A fitted model's guesses for known or invented materials (not first-principles results).

ML-r2SCAN+rVV10 gives the Ge<sub>2</sub>ON<sub>2</sub>(110) (Cmc2<sub>1</sub>)/Ag(111) (Fm-3m) interface (remark: this method failed a lab check) an ideal work of separation of 1.47 J/m². ML-r2SCAN+rVV10 gives the NbB(010) (Cmcm)/ScTaO<sub>4</sub>(11-1) (P2/c) interface (remark: this method failed a lab check) an ideal work of separation of 2.27 J/m². ML-r2SCAN+rVV10 gives Cm InGa3N4(010) [wurtzite (11-20)] on P21/m ZrSe3(001) (remark: this method failed a lab check) an ideal work of separation of 0.41 J/m². ML-r2SCAN+rVV10 gives the V<sub>3</sub>B<sub>4</sub>(001) (Immm)/SnSe(010) (Cmcm) interface, lattice match 2 (remark: this method failed a lab check) an ideal work of separation of 2.33 J/m². ML-r2SCAN+rVV10 gives P63/mmc Co(10-10) on I-42d CuInS2(110) (remark: this method failed a lab check) an ideal work of separation of 1.97 J/m². ML-r2SCAN+rVV10 gives the TaSi<sub>2</sub>(0001) (P6<sub>4</sub>22)/BaAl<sub>2</sub>O<sub>4</sub>(0001) (P6<sub>3</sub>22) interface (remark: this method failed a lab check) an ideal work of separation of 1.82 J/m². ML-r2SCAN+rVV10 gives the Pr<sub>2</sub>O<sub>3</sub>(01-11) (P-3m1)/RbLaSe<sub>2</sub>(0001) (R-3m) interface (remark: this method failed a lab check) an ideal work of separation of 0.25 J/m². ML-r2SCAN+rVV10 predicts that the LaOS(201) (Cmce)/Cs<sub>2</sub>S(001) (Pnma) interface (remark: this method failed a lab check) has an ideal work of separation of 0.60 J/m². ML-r2SCAN+rVV10 predicts that the YN(100) (Fm-3m)/AlN(11-20) (P6<sub>3</sub>mc) interface (remark: this method failed a lab check) has an ideal work of separation of 1.54 J/m². ML-r2SCAN+rVV10 gives the MnBi(10-10) (P6<sub>3</sub>/mmc)/Zr<sub>3</sub>Te(100) (I-4) interface (remark: this method failed a lab check) an ideal work of separation of 1.96 J/m². ML-r2SCAN+rVV10 predicts that the CdSe(110) (F-43m)/Ru(0001) (P6<sub>3</sub>/mmc) interface (remark: this method failed a lab check) has an ideal work of separation of 2.03 J/m². ML-r2SCAN+rVV10 gives the ScSi(001) (Cmcm)/PtS(101) (P4<sub>2</sub>/mmc) interface (remark: this method failed a lab check) an ideal work of separation of 2.19 J/m². ML-r2SCAN+rVV10 gives the Ti<sub>5</sub>Te<sub>4</sub>(100) (I4/m)/Ir(110) (Fm-3m) interface (remark: this method failed a lab check) an ideal work of separation of 2.65 J/m². ML-r2SCAN+rVV10 gives Pm-3m CuAu3(111) on P4/nmm LaCuOS(102) (remark: this method failed a lab check) an ideal work of separation of 1.20 J/m². ML-r2SCAN+rVV10 gives the LaPt<sub>2</sub>(111) (Fd-3m)/SrZrO<sub>3</sub>(001) (Pnma) interface (remark: this method failed a lab check) an ideal work of separation of 1.87 J/m². ML-r2SCAN+rVV10 gives the NiSi(111) (Pnma)/BaTe<sub>3</sub>(001) (P-42<sub>1</sub>m) interface (remark: this method failed a lab check) an ideal work of separation of 1.49 J/m². ML-r2SCAN+rVV10 gives the SrTe(100) (Fm-3m)/NiBr<sub>2</sub>(0001) (R-3m) interface (remark: this method failed a lab check) an ideal work of separation of 0.26 J/m². ML-r2SCAN+rVV10 predicts that the NdSb(100) (Fm-3m)/Ge<sub>2</sub>Sb<sub>2</sub>Te<sub>5</sub>(0001) (P-3m1) interface (remark: this method failed a lab check) has an ideal work of separation of 0.45 J/m². ML-r2SCAN+rVV10 gives the Ca(100) (Fm-3m)/ZnSnF<sub>6</sub>(01-12) (R-3) interface (remark: this method failed a lab check) an ideal work of separation of 4.80 J/m². ML-r2SCAN+rVV10 predicts that the Co<sub>2</sub>FeSi(111) (Fm-3m)/InGaZnO<sub>4</sub>(11-20) (R3m) interface (remark: this method failed a lab check) has an ideal work of separation of 2.34 J/m². ML-r2SCAN+rVV10 gives the Sc<sub>2</sub>C(0001) (P-3m1)/K<sub>2</sub>Te(111) (Fm-3m) interface (remark: this method failed a lab check) an ideal work of separation of 0.43 J/m². ML-r2SCAN+rVV10 gives Fm-3m NbC(100) on Pca21 Bi2MoO6(110) (remark: this method failed a lab check) an ideal work of separation of 0.90 J/m². ML-r2SCAN+rVV10 predicts that the NbC(100) (Fm-3m)/ZnSiN<sub>2</sub>(010) (Pna2<sub>1</sub>) interface (remark: this method failed a lab check) has an ideal work of separation of 1.73 J/m². ML-r2SCAN+rVV10 predicts that the TeO<sub>3</sub>(01-12) (R-3c)/KLaO<sub>2</sub>(10-14) (R-3m) interface (remark: this method failed a lab check) has an ideal work of separation of 1.27 J/m².